MgZn2SeTe2 (space group Cc) by ML-r²SCAN+rVV10 -> formation energy from the elements -0.80 eV per atom